# Output of a DFT surrogate for real and hypothetical materials (not first-principles results)

ML-HSE06 run on trigonal O41Pu3Ru10Sr12V2 (P-3m1, no. 164) finished: predicted electronic band gap = 0.12 eV
ML-HSE06 run on monoclinic Al12Nb3O28Ta (C2/m, no. 12) finished: predicted electronic band gap = 4.17 eV
ML-HSE06 run on orthorhombic Ag3BeHg3I13Sr (Pmn21, no. 31) finished: predicted electronic band gap = 2.40 eV
an ML model of an optimally tuned hybrid with spin-orbit coupling run on monoclinic NbO5V (P21/c, no. 14) finished: predicted electronic band gap = 3.82 eV